Surrogate-model predictions

formula, space group, case, functional, remark, result
β-Si3N4, P63/m, Ga_Si substitution paired with Hf substituting for Si, ML-predicted HSE06, -, binding energy of the pair in charge state -3 -0.88 eV
monoclinic HfO2, P21/c, C substituting for Hf as a nearest neighbour of Ta at a site normally held by Hf, estimated HSE06, -, "complex binding energy, C_Hf(+1) + Ta_Hf(+1) → C_Hf–Ta_Hf(+2) 0.29 eV"
zinc-blende InP, -, one Re atom in place of a host In atom and P at a site normally held by In on neighbouring sites, ML-HSE06, -, fixed-charge binding energy for P_In(+1) + Re_In(0) → P_In–Re_In(+1) 0.45 eV
wurtzite BeO, -, nearest-neighbour pair of Cu on the Be sublattice and one S atom in place of a host O atom, estimated HSE06, -, charge-neutral pair binding energy 1.05 eV
wurtzite AlN, -, substitutional Sn on the Al site as a nearest neighbour of S substituting for N, ML-estimated HSE06, -, binding energy (positive if they attract) (S_N(+1) + Sn_Al(-1) → S_N–Sn_Al(0)) 1.12 eV
m-ZrO2, -, single O interstitial directly beside the Ni interstitial, ML-predicted HSE06, -, pair binding energy at total charge -1 0.83 eV
wurtzite GaN, -, interstitial H and the Cl_i defect on neighbouring sites, ML-predicted HSE06, -, charge-conserving binding energy for Cl_i(+1) + H_i(+1) → Cl_i–H_i(+2) 0.06 eV
monoclinic Ga2O3, -, Cl_O-Mo_Ga complex, ML-estimated HSE06, -, pair binding energy for a Fermi level at the conduction band's bottom 0.02 eV
α-Al2O3, -, Sn on Al's site next to Sn on Al's site, ML-HSE06, -, binding energy of the 0 complex 0.96 eV
Y3Al5O12, Ia-3d, "Ge migration by the interstitial mechanism, garnet, charge +2", ML-estimated r2SCAN, -, migration barrier 0.94 eV
diamond, -, interstitial fluorine beside a F_i interstitial, estimated HSE06, -, binding energy for all-neutral constituents 0.4 eV
HfZrO4, Pc, "1NN complex of Mn substituting for Zr with a single O interstitial, an ordered alloy", ML-estimated HSE06, -, defect-pair binding energy for Mn_Zr(+1) + O_i(0) → Mn_Zr–O_i(+1) 0.56 eV
rhombohedral LaAlO3, -, Ga atom occupying a La site paired with Nb in place of one Al atom, surrogate HSE06, shallow levels aren't counted, transition level for +2/+1 relative to the VBM 3.81 eV
GeO2, P42/mnm, "migration of interstitial bismuth, rutile, charge +5", ML-predicted r2SCAN, -, migration barrier 2.23 eV
wurtzite ZnO, -, As on Zn's site next to Li on Zn's site, ML-HSE06, -, binding energy for all-neutral constituents 3.03 eV
InGaZnO4, -, "P_i^+3, ordered crystalline", surrogate r2SCAN, -, migration barrier 1.69 eV
tetragonal SrTiO3, -, La replacing a Sr atom beside substitutional Ga on the Sr sublattice, surrogate HSE06, -, binding energy (positive if they attract) (Fermi level at the host's own trapped hole's level) -0.08 eV
SiGe, F-43m, "-1 state of the interstitial Cu atom, ordered zinc-blende", ML-HSE06, -, migration barrier 0.87 eV
bixbyite Sc2O3, -, Al_Sc substitutional defect adjacent to Fe on the Sc sublattice, surrogate HSE06, -, E_B (neutral) 0.11 eV
alpha-quartz SiO2, -, nearest-neighbour pair of a single Li interstitial and substitutional Y on the Si site, estimated HSE06, shallow levels aren't counted, transition level below conduction band (+1/0) 6.63 eV
CaF2, Fm-3m, "interstitial La atom with charge +3, fluorite-type", estimated r2SCAN, -, activation energy for migration 3.09 eV
zinc-blende CdTe, F-43m, Cr_i defect adjacent to the Br_Te substitutional defect, ML-estimated HSE06, -, binding energy (positive if they attract) (Br_Te(+1) + Cr_i(+2) → Br_Te–Cr_i(+3)) -0.48 eV
bulk 2H-MoS2, -, one Ni atom in place of a host Mo atom adjacent to Be occupying one Mo site, surrogate HSE06, shallow levels aren't counted, thermodynamic 0/-1 level above the valence band 0.37 eV
SiC, -, "+2 state of O_Si–V_Si pair, 4H", ML-r2SCAN, -, migration barrier 7.28 eV
zinc-blende GaAs, F-43m, nearest-neighbor pair of an As vacancy and As replacing a Ga atom, ML-HSE06, -, binding energy (positive if they attract) (Fermi level at the valence band's top) 0.34 eV
Si2N2O, Cmc21, Ag_Si substitutional defect and H at an interstitial site on neighbouring sites, surrogate HSE06, shallow levels aren't counted, ε(+1/0) above the valence band maximum 0.36 eV
ZnTe, F-43m, "interstitial Cu [+2], zinc-blende", estimated r2SCAN, -, energy barrier for diffusion (excluding formation) 0.34 eV
HfSiO4, I41/amd, Na at a Hf site beside Be in place of one Si atom, ML-estimated HSE06, shallow levels aren't counted, +2/+1 thermodynamic level (from VBM) 0.02 eV
rutile TiO2, P42/mnm, V_O vacancy next to a Na atom at an interstitial site, estimated HSE06, shallow levels aren't counted, +3/+1 ionization level above the VBM 3.03 eV
zinc-blende GaP, -, Ti at a site normally held by Ga directly beside a vacancy on the P sublattice, ML-estimated HSE06, shallow levels aren't counted, ε(+2/+1) above the valence band maximum 0.49 eV
fcc Cu, -, Sr substituting Cu and migrating via a Cu vacancy, ML-predicted r2SCAN, -, hopping barrier for long-range diffusion 1.34 eV